## Sc3Zn5W2 [P4/mbm]
ML-r2SCAN+rVV10 results
estimated band gap: 0.00 eV

## olivine-type Mg2GeS4, temp. 300 K
ML-r2SCAN+rVV10 results
isotopically pure lattice thermal conductivity: 4.6 W/(m K)

## La6Y2SeN [Fm-3m]
ML-r2SCAN+rVV10 results
plasma frequency: 3.28 eV

## Ga13Ge7As25Se29S26 glass (at.%)
ML-r2SCAN+D3 results
remark: a learned potential made the glass
formation energy: -0.25 eV/atom

## RbTiCdAs2 [Pnma]
ML-DFT (r2SCAN) results
shear modulus: 16.6 GPa

## FePd9In2 [P4/mmm]
ML-DFT (r2SCAN) results
phonon-limited resistivity at 300 K: 20.2 μΩ cm

## Ca4PNSe [Cmcm], Va_Se, in the growth regime where the defect forms most readily
ML-r2SCAN with HSE06 band edges results
remark: further charges may be stable
formation energy with Fermi level in mid gap: 0.45 eV

## glassy Co83Ti17 (at.%)
ML-DFT (r2SCAN) results
remark: a learned potential made the glass; the modulus is about 15% above a fully relaxed glass's
Young's modulus: 153 GPa

## Ca3Al7CdRhO16 [Cc]
ML-hybrid DFT (HSE06) results
electronic permittivity: 2.98

## PrTh3As4(131) surface [Cmmm]
ML-r2SCAN+rVV10 results
surface energy: 1.04 J/m2

## AlRhF6 [R-3]
ML-r2SCANh results
static dielectric constant: 4.79

## tetragonal HfO2 (101)/LiBr (100) heterointerface
ML-r2SCAN+rVV10 with HSE06 band edges results
valence offset (film less substrate): -1.14 eV

## BL Sb2PdS6
ML-r2SCAN+rVV10 results
remark: this method failed a lab check
work of separation: 0.293 J/m²

## Ge37Te63 glass (at.%)
ML-r2SCAN+rVV10 results
remark: a learned potential made the glass
formation energy: 0.06 eV/atom

## LaScO3/BaHf0.25Ti0.75O3 on LaAl0.25Sc0.75O3(001)
an ML model of a dielectric-dependent hybrid + spin-orbit coupling results
remark: this method failed a lab check
hole barrier from the first layer into the second: -0.04 eV

## BL B2S2O9
ML-r2SCAN+rVV10 results
remark: this method failed a lab check
work of separation: 0.239 J/m²